These calculated values have been blurred a little, so none is exact.

Approximate DFT (r2SCAN) segregation energy from bulk Al0.5Ga0.5As for In in place of Al or Ga at the interface of Al0.5Ga0.5As on GaAs(001) (1.56×10¹⁴ per cm²): 0.10 eV.
The approximate DFT (r2SCAN) result for the solute segregation energy ΔE_seg referenced to a bulk-like site in Si of a substitutional C impurity (Ge or Si site) at the Si0.75Ge0.25-on-Si(110) interface (1.19 x 10^14 cm^-2) (remark: the alloy is an ordered stand-in) is about -0.2 eV.
For Li (interstitial) at the boundary between the Si0.5Ge0.5 layer and the underlying Si(111) (1.95 x 10^14 cm^-2) (remark: the alloy is an ordered stand-in), we find the approximate hybrid DFT (HSE06) solute segregation energy ΔE_seg referenced to a bulk-like site in Si to be about -0.02 eV.
If approximate DFT (r2SCAN) is used for substitutional Tl on Ge or Si sites at the Ge/Si0.25Ge0.75(001) interface (0.79 x 10^14 cm^-2) (remark: the alloy is an ordered stand-in), the resulting solute segregation energy ΔE_seg referenced to a bulk-like site in Ge is 0.09 eV.
For substitutional C on the As site at the Al0.25Ga0.75As/GaAs(001) interface (0.78 x 10^14 cm^-2), the segregation energy from bulk GaAs expected from approximate DFT (r2SCAN) is -0.1 eV.
With the approximate DFT (r2SCAN) functional, the segregation energy from bulk In0.5Al0.5As for interstitial Cu at the In0.5Al0.5As/In0.5Ga0.5As(001) interface (1.44 x 10^14 cm^-2) works out to -0.08 eV.
Method: approximate DFT (r2SCAN); property: solute segregation energy ΔE_seg referenced to a bulk-like site in Ge; structure: Cl in an interfacial interstitial site of the Ge-on-Si(001) heterostructure (0.84 x 10^14 cm^-2) (remark: another sort of site lies lower); value: about -0.23 eV.
